Machine-learning estimates, not calculations

film of cubic CaSe (100) on trigonal TiS2 (0001); ML-predicted r2SCAN+rVV10; W_sep: 0.4 J m⁻²
film of orthorhombic Ni3B (010) on hexagonal Be (0001); ML-predicted r2SCAN+rVV10; W_sep: 4.7 J m⁻²
film of L12 VRh3 (110) on hexagonal Sr (0001); ML-predicted r2SCAN+rVV10; W_sep: 2.8 J m⁻²
film of hexagonal HfB2 (11-20) on cubic Ge (111); ML-predicted r2SCAN+rVV10 (remark: this method failed a lab check: work of separation); W_sep: 2.8 J m⁻²
P-3m1 PtSe2(0001) on Fm-3m Pd(111); ML-predicted r2SCAN+rVV10; W_sep: 1.8 J m⁻²
I-42m Cu2ZnSiTe4(110) on Pnma LaYO3(100); ML-predicted r2SCAN+rVV10; W_sep: 0.8 J m⁻²
Sb(0001) on CaTiO3(001) (orthorhombic perovskite structure); ML-predicted r2SCAN+rVV10 (remark: this method failed a lab check: a work of adhesion's change between two substrates); W_sep: 0.3 J m⁻²
Pm-3m Ni3Si(100) on I41/a SrZnF4(001); ML-predicted r2SCAN+rVV10 (remark: this method failed a lab check: work of separation); W_sep: 0.8 J m⁻²